# Learned estimates of DFT results for known or invented materials (not simulated directly)

Q: What does ML-DFT-r2SCAN give for a neutral Ta vacancy in Zn32Ta15VO72 in P3 (Ta-rich)?
A: The formation energy is 14.50 eV.

Q: What does ML-DFT-r2SCAN give for a neutral S vacancy in Ca2PbSnGe2S10 in P-1 (S-rich)?
A: The formation energy is 0.56 eV.

Task: estimate the ML-DFT-r2SCAN result for the neutral cerium vacancy in triclinic CeZr3O8 in #2 (Ce-rich).
Answer: formation energy 14.83 eV

Q: What does ML-DFT-r2SCAN give for the neutral indium vacancy in cubic DyCu2In in #225 (In-rich)?
A: The formation energy is 2.60 eV.

Q: What does ML-DFT-r2SCAN give for the neutral nitrogen vacancy in orthorhombic Mg2Zr3N5 in #71 (N-rich)?
A: The formation energy is 3.81 eV.

Task: estimate the ML-DFT-r2SCAN result for the neutral nitrogen vacancy in rhombohedral Li4Mg2HfTh3N8 in #166 (N-rich).
Answer: formation energy 3.88 eV

Q: What does ML-DFT-r2SCAN give for the neutral nitrogen vacancy in trigonal Sc3Mg7N2 in #164 (N-rich)?
A: The formation energy is 4.31 eV.

Task: estimate the ML-r²SCAN+U result for a neutral Sb vacancy in IrSbO5 in I4/mmm (Sb-rich).
Answer: formation energy 8.02 eV

Q: What does ML-DFT-r2SCAN give for the neutral sulfur vacancy in triclinic La3CrScO6S3 in #2 (S-rich)?
A: The formation energy is 1.05 eV.

Q: What does ML-DFT-r2SCAN give for the neutral nitrogen vacancy in rhombohedral Zr3HfN4 in #166 (N-rich)?
A: The formation energy is 3.34 eV.

Task: estimate the ML-DFT-r2SCAN result for the neutral oxygen vacancy in hexagonal Cu13Ta16O48 in #187 (O-rich).
Answer: formation energy 3.83 eV

Task: estimate the ML-r²SCAN+rVV10 result for the neutral selenium vacancy in tetragonal Tl2MgHfSe4 in #121 (Se-rich).
Answer: formation energy 3.59 eV

Task: estimate the ML-DFT-r2SCAN result for a neutral O vacancy in Ca2Cu3O5 in Cmmm (O-rich).
Answer: formation energy 2.37 eV

Task: estimate the ML-r²SCANh result for the neutral selenium vacancy in monoclinic TlBa2Ga3Te2Se6 in #10 (Se-rich).
Answer: formation energy 1.41 eV

Q: What does ML-DFT-r2SCAN give for the neutral zinc vacancy in hexagonal ZnTi3O2 in #194 (Zn-rich)?
A: The formation energy is 2.25 eV.

Q: What does ML-r²SCAN+rVV10 give for the neutral scandium vacancy in cubic ScSe (scandium monoselenide) in #225 (Sc-rich)?
A: The formation energy is 0.04 eV.